Learned estimates of DFT results for known or invented materials (not calculations)

I4/mmm MoSi₂(001)/R-3m Ba₃V₂O₈(01-12) / ML-r²SCAN+rVV10 with HSE06 band edges (remark: this method failed a lab check) / Schottky barrier to the conduction band 1.04 eV
P4/mcc TaTe₄(100)/Pna2₁ ZnSiN₂(010) / ML-r²SCAN+rVV10 with HSE06 band edges (remark: this method failed a lab check) / Schottky barrier to the conduction band 2.89 eV
Fm-3m Ni(100)/Im-3 IrSb₃(110) / ML-r²SCAN+rVV10 with HSE06 band edges (remark: this method failed a lab check) / Schottky barrier to the conduction band 0.77 eV
P63/mmc C(0001) on P-3m1 SrMg2N2(0001) / ML-r²SCAN+rVV10 with HSE06 band edges (remark: this method failed a lab check) / Schottky barrier to the conduction band 2.55 eV
Pnma Ni₂Si(001)/I4/mmm Ba₃In₂O₆(001) / ML-r²SCAN+rVV10 with HSE06 band edges (remark: this method failed a lab check) / Schottky barrier to the conduction band -0.29 eV
Fm-3m NbN(100)/Pnma BiCuS₂(001) / ML-r²SCAN+rVV10 with HSE06 band edges (remark: this method failed a lab check) / Schottky barrier to the conduction band 0.07 eV
P2₁/m TaSe₃(10-1)/Pnnm FeSe₂(010) / ML-r²SCAN+rVV10 with HSE06 band edges (remark: this method failed a lab check) / Schottky barrier to the conduction band 1.28 eV
Pa-3 PdAs₂(110)/P4₂/mnm SnO₂(100), coincidence cell 2 / ML-r²SCAN+rVV10 with HSE06 band edges (remark: this method failed a lab check) / Schottky barrier to the conduction band -0.15 eV